# Approximate values from a learned model for real and hypothetical materials (not simulated directly)

P-3m1 MgCl2(0001) on P63/mmc CuScO2(11-20) was studied in ML-r2SCAN+rVV10, where its interface dipole equals -0.29 eV.

P42/mnm RuO2(101) on P42/mnm TiO2(100) was studied in ML-r2SCAN+rVV10, where its interface dipole equals -0.86 eV.